Within ML-DFT-r2SCAN, MgMn2Se3 (Immm) is found to have an estimated energy band gap of 1.64 eV.
amorphous Si54Mg38Al8 oxide was studied in ML-r2SCAN+rVV10 (remark: a learned potential made the glass), where its density equals 2.68 g/cm3.
Within ML-r2SCAN+rVV10, the (20-1) surface of Y2OBr3 (C2/m) is found to have a surface energy of 0.23 J m⁻².
Within ML-HSE06+SOC, the Ga0.75In0.25P/Ga0.5625In0.4375As interface (substrate: Ge(001)) (remark: this method failed a lab check) is found to have a valence band offset (In0.25Ga0.75P relative to In0.4375Ga0.5625As) of -0.51 eV.
Ag2Ti4O9 (P3121) was studied in ML-DFT-HSE06 (remark: without LO-TO splitting), where its highest Γ-point phonon frequency equals 861 cm⁻¹.
The (22-43) face of TlAs2Se4 (P6422) was studied in ML-RPBE, where its RPBE adsorption energy of OH equals 0.59 eV.
Ge13H18O2 (P-1) was studied in ML-r2SCAN+rVV10, where its valence-band hole effective mass equals 2.00 m0.
Y35Zn3InN39 (Pmm2) was studied in ML-DFT-PBEsol, where its K_0 equals 156 GPa.